Surrogate-model predictions

3C-SiC, silicon-site chlorine paired with carbon-site vanadium / ML-hybrid DFT (HSE06) / pairing energy (energy cost of separating the pair) for neutral defects 2.44 eV
CuAu-I ordered InGaAs2 [P-4m2], Be on Ga's site next to Nb on In's site, an ordered alloy / ML-estimated hybrid DFT (HSE06) / pairing energy (energy cost of separating the pair) for neutral defects 0.49 eV
diamond cubic Si, (As_Si + Pd_Si) complex / surrogate hybrid DFT (HSE06) / pairing energy (energy cost of separating the pair) for neutral defects 1.06 eV
Si2N2O [Cmc21], Be on Si's site next to Y on Si's site / surrogate hybrid DFT (HSE06) / pairing energy (energy cost of separating the pair) for Be_Si (q = -1) + Y_Si (q = 0) → (Be_Si–Y_Si) (q = -1) 1.33 eV